Neural-network predictions for materials that may not exist (not simulated directly)

ML-HSE gives InSiSe3 in P-31m a heat of formation of -0.60 eV/atom.

ML-r²SCAN gives Pu2Al17 in R-3m a heat of formation of -0.15 eV/atom.

ML-r²SCAN+rVV10 predicts that LuNiGe in No. 62 has a heat of formation of -0.86 eV/atom.

ML-r²SCAN+rVV10 gives Ga10H18O4 in No. 2 a heat of formation of -0.39 eV/atom.